| Compound | Symmetry | System | Functional | Remark | Result |
|---|---|---|---|---|---|
| Hf6Sc5N9 | P3m1 | - | ML-DFT-r2SCAN | - | states at Fermi level with spin-orbit coupling 0.250 per eV per atom |
| Ra3Ta16O23 | Cmmm | neutral Ta vacancy, Ta-rich | ML-DFT-r2SCAN | - | unrelaxed formation energy 3.17 eV |
| Cs3K3BaBr2F6 | R-3m | - | ML-r2SCAN+rVV10 | - | hole mass (in the ab plane) 4.2 m_e |
| Fe3Ni2Pd4 | C2/m | - | ML-DFT-r2SCAN | - | cohesive energy 4.53 eV/atom |
| K3HTe | Pm-3m | - | ML-r2SCAN+rVV10 | - | formation energy with spin-orbit coupling -0.86 eV/atom |
| Sc2Cr3Ni3Ge4O | P4/mmm | - | ML-DFT-r2SCAN | - | Young's modulus 178 GPa |
| MnC2O4·3H2O | Pcca | - | ML-r2SCAN+U+rVV10 | - | electron mass (along c) 5.5 m_e |
| B2RhPd3Sb4 | P-4m2 | - | ML-DFT-r2SCAN | - | reflectance (650 nm) 56.9 % |
| junction between CdSe and Zn0.25Cd0.5Mg0.25Se on a (110) ZnTe substrate | - | - | ML-HSE06 + SOC | - | estimated second layer's gap 1.83 eV |
| Sr2AuSe | Cmcm | - | ML-r2SCAN+rVV10 | - | formation energy with spin-orbit coupling -1.48 eV/atom |
| BePdSe2 | P-4m2 | - | ML-r2SCAN+rVV10 | - | hole density of states mass 1.71 m_e |
| TiSnGa6 | P4/mmm | - | ML-DFT-r2SCAN | - | longitudinal sound speed 4.01 km/s |
| Sc3Co7Si3 | P4/mbm | neutral vacant Si site (Va(Si)), Si-rich | ML-DFT-r2SCAN | - | unrelaxed formation energy 3.79 eV |
| La2Ni4HfSi3 | P-4m2 | - | ML-DFT-r2SCAN | - | elastic constant (C44) 57.5 GPa |
| NiPdIr4 | I4/mcm | - | ML-DFT-r2SCAN | - | resistivity times mean free path 7.7 ×10⁻¹⁶ Ω m² |
| NiAu2Zn | Pm | - | ML-DFT-r2SCAN | probably metallic, and in good metals electrons carry most of the heat | minimum lattice thermal conductivity 0.625 W/(m K) |